Estimated by a model fitted to DFT

Crystal  Space group  System  Theory  Remark  Result
m-hafnium dioxide  -  defect pair of tellurium on the oxygen site and magnesium on the hafnium site  ML-predicted HSE06  -  pair binding energy for Mg_Hf′′ + Te_O•• → (Mg_Hf-Te_O)× (positive if bound) 2.59 eV
garnet Y3Al5O12  Ia-3d  diffusion of interstitial chromium, +1 charge state  ML-estimated r²SCAN  -  migration barrier 0.79 eV
4H-carborundum  -  defect pair of vanadium on the silicon site and vanadium on the silicon site  ML-predicted HSE06  -  pair binding energy for neutral defects (positive if bound) 0.48 eV
wurtzite gallium(III) nitride  -  defect pair of tungsten on the gallium site and fluorine on the nitrogen site  estimated HSE06  -  pair binding energy for F_N•• + W_Ga• → (F_N-W_Ga)••• (positive if bound) -0.77 eV
monoclinic zirconium oxide  -  defect pair of silicon on the zirconium site and germanium on the zirconium site  estimated HSE06  -  pair binding energy for Ge_Zr× + Si_Zr• → (Ge_Zr-Si_Zr)• (positive if bound) 0.66 eV
zinc-blende indium(III) phosphide  F-43m  diffusion of interstitial silver, +2 charge state  ML-estimated HSE06  -  migration barrier 0.71 eV
MgO  Fm-3m  Al on Mg's site next to Mg on O's site  surrogate HSE06  -  pair binding energy for Al_Mg• + Mg_O•••• → (Al_Mg-Mg_O)••••• (positive if bound) -1.01 eV
hexagonal lanthanum(III) oxide  P-3m1  defect pair of the copper interstitial and carbon on the lanthanum site  ML-estimated HSE06  -  pair binding energy for C_La• + Cu_i• → (C_La-Cu_i)•• (positive if bound) 1.03 eV
θ-Al2O3  C2/m  S on O's site next to interstitial vanadium (V, which isn't a vacancy)  ML-predicted HSE06  shallow levels aren't counted  acceptor level (0/−1) above Ev 6.22 eV
zinc-blende GaSb  F-43m  interstitial Cu next to interstitial Na  ML-HSE06  shallow levels aren't counted  transition level (+2/0) above Ev 0.66 eV
zinc-blende ZnTe  F-43m  diffusion of interstitial sulfur, -2 charge state  ML-HSE06  -  migration barrier 1.11 eV
diamond-cubic germanium  Fd-3m  defect pair of a substitutional nitrogen atom and a substitutional lanthanum atom  ML-HSE06  -  pair binding energy for La_Ge′ + N_Ge× → (La_Ge-N_Ge)′ (positive if bound) 1.64 eV
Co  P63/mmc  Si migration by the vacancy mechanism, hcp, on Co's site, paired with a vacancy of Co  ML-estimated r²SCAN  -  migration barrier 0.78 eV
ZrSiO4  I41/amd  Be on Si's site next to a vacancy of Si  ML-HSE06  -  pair binding energy for neutral defects (positive if bound) 1.38 eV
hexagonal germanium oxide  -  defect pair of strontium on the germanium site and cadmium on the germanium site  ML-HSE06  shallow levels aren't counted  transition level (−3/−4) above Ev 4.12 eV
wurtzite beryllia  P63mc  defect pair of the chlorine interstitial and the carbon interstitial  ML-predicted HSE06  -  pair binding energy for Fermi energy at the valence band edge (positive if bound) -2.64 eV